Rough figures, taken from calculations and perturbed at random.

Question: For β-Al0.25Ga1.75O3/β-Al0.75In0.5Ga0.75O3 on β-Ga2O3(010) (remark: this method failed a lab check: barrier for holes), what is the hole barrier from the first layer into the second in approximate dielectric-dependent hybrid + spin-orbit coupling? Answer: 0.0 eV.
This section concerns Si0.3125Ge0.59375Sn0.09375/Ge0.09375Si0.90625 on a (001) Ge substrate, whose hole barrier from the first layer into the second in approximate HSE06 + spin-orbit coupling is about 0.16 eV.
Turning to Sn0.03125Si0.96875/Ge0.5625Si0.4375 on a (001) Si substrate, the approximate HSE06 + spin-orbit coupling hole barrier from the first layer into the second amounts to about -0.55 eV.
The approximate HSE06 + spin-orbit coupling data give the hole barrier from the first layer into the second for In0.3125Al0.6875As0.375Sb0.625/Al0.125In0.875As on a (001) GaSb substrate as 0.05 eV.
In the case of CdSe0.5Te0.5/Zn0.5Mg0.5Te on CdSe0.5Te0.5(001), the hole barrier from the first layer into the second from approximate HSE06 + spin-orbit coupling is about 0.0 eV.
The hole barrier from the first layer into the second for GaSb/In0.625Ga0.375As on GaSb(001), according to approximate HSE06 + spin-orbit coupling, is 0.40 eV.
According to approximate HSE06 + spin-orbit coupling, the hole barrier from the first layer into the second for Mg0.0625Cd0.125Zn0.8125O/ZnO on a (10−10) ZnO substrate (remark: this method failed a lab check: barrier for holes) equals -0.19 eV.
Estimated hole barrier from the first layer into the second for In0.5Al0.0625Ga0.4375As0.75P0.25/InP0.625As0.375 on a (110) InP substrate (approximate HSE06 + spin-orbit coupling): about 0.1 eV.
If you need the hole barrier from the first layer into the second for CdS0.25Se0.75/Hg0.3125Cd0.6875Se on ZnTe(001), approximate HSE06 + spin-orbit coupling gives -0.50 eV.
The approximate HSE06 + spin-orbit coupling data give the hole barrier from the first layer into the second for Ge/AlP0.75Sb0.25 on AlP0.75Sb0.25(110) as 1.13 eV.
Method: approximate HSE06 + spin-orbit coupling; property: hole barrier from the first layer into the second; structure: Sn0.0625Si0.9375/Ge0.5Si0.5 on a (110) Si0.5Ge0.5 substrate; value: about 0.03 eV.
With the approximate HSE06 + spin-orbit coupling functional, the hole barrier from the first layer into the second for Hg0.3125Cd0.6875S0.0625Te0.9375/Cd0.5625Mg0.4375Te on CdTe(001) works out to 0.65 eV.
For Al0.4375Ga0.5625Sb/In0.75Al0.25As on InAs(001), the approximate HSE06 + spin-orbit coupling hole barrier from the first layer into the second is 0.7 eV.
Modelling Al0.1875In0.8125As/AlSb on a (001) GaSb substrate with approximate HSE06 + spin-orbit coupling, one finds that the hole barrier from the first layer into the second is -0.3 eV.
The approximate HSE06 + spin-orbit coupling hole barrier from the first layer into the second for Hg0.3125Zn0.4375Mg0.25S/AlAs0.1875P0.5625Sb0.25 on a (110) In0.5625Ga0.4375P substrate is -0.87 eV.
Using approximate dielectric-dependent hybrid + spin-orbit coupling, we find that the hole barrier from the first layer into the second for K0.5Na0.5Ta0.5Nb0.5O3/K0.5Ag0.5TaO3 on SrTiO3(001) is about -0.4 eV.
The short answer is that the approximate HSE06 + spin-orbit coupling hole barrier from the first layer into the second for Cd0.5625Zn0.4375Se/Hg0.5Zn0.5S0.5Se0.5 on a (001) InP substrate is -0.13 eV.
Applied to β-Ga1.5Al0.5O3/β-AlGa0.75In0.25O3 on a (001) β-Al1.25Ga0.75O3 substrate (remark: this method failed a lab check: barrier for holes), approximate dielectric-dependent hybrid + spin-orbit coupling gives the hole barrier from the first layer into the second as 0.08 eV.
